The following values are all machine-learning estimates of the named functional's results, rather than calculations or measurements. Some random noise has been added.

For substitutional B at the plane of contact between Pt3Sn and Si(001) (remark: an idealized interface), the best-site segregation energy expected from surrogate DFT-r2SCAN is -0.7 eV.
Density functional theory with surrogate DFT-r2SCAN puts the relaxed separation work (lower of the values for leaving the impurity on the film or on the substrate) for Ni(001) on RuO2(110) with 1.1e15 F atoms per square centimetre where the two meet (remark: not checked against measurements) at 0.49 J/m².
The surrogate DFT-r2SCAN interface segregation energy for Sb occupying one Si site at the interface of VGe2 on Si(001) (remark: an idealized interface) is -1.2 eV.
When interstitial Co paired with interstitial Li in 2H-WS2 (P6_3/mmc) is treated with surrogate DFT-HSE06, the Eb (positive = bound) for neutral pair from neutral constituents is 0.9 eV.
